Compound & Symmetry & Theory & Hole mass [m_e] \\
\hline
RbBiCl$_4$ & #13 & ML-r2SCAN+rVV10 & 3.03 \\
LaTl2O4Cl & P-1 & ML-DFT-r2SCAN & 2.25 \\
MgZrAs$_2$Se$_6$ & #7 & ML-r2SCAN+rVV10 & 1.00 \\
K$_2$PbO$_5$ & #123 & ML-r2SCAN+rVV10 & 3.3 \\